| compound | space group | case | theory | surface energy [J/m2] |
|---|---|---|---|---|
| YNbGe | P4/nmm | (001) surface | ML-r2SCAN | 0.97 |
| YTa3N4 | P-3m1 | (10-11) surface | ML-r2SCAN | 1.93 |